crystal  symmetry  system  functional  median group velocity v_g of the heat carriers [km s⁻¹]
rhombohedral MgTiO3  R-3  300 K  ML-r2SCAN+U  4.81
LaMgSbO  P4/nmm  at 300 K  ML-r2SCAN  2.21
BaSb2O4  Pnma  at 300 K  ML-r2SCAN  1.84
tetragonal Sc2CO  I-42d  300 K  ML-r2SCAN  4.43
orthorhombic LiInBi2TeO7  Pmn21  300 K  ML-r2SCAN  1.88
CsMg3Mn3SbTe8  Pna21  at 300 K  ML-r2SCAN+rVV10  1.211
Sr2CdTeO6  P21/c  at 300 K  ML-r2SCAN  2.66
hexagonal Ce3FeInTe7  P63  300 K  ML-r2SCAN  1.51